# Neural-network predictions for real and hypothetical materials (not calculations)

We ran ML-r²SCAN on the largely disordered PtSc/SiO2 interface (remark: a learned potential made the glass) and found that its unrelaxed interfacial separation energy per unit area is 2.9 J/m^2.